Ag₂GeSTe₂ in P3m1 by ML-PBEsol => incompressibility 51 GPa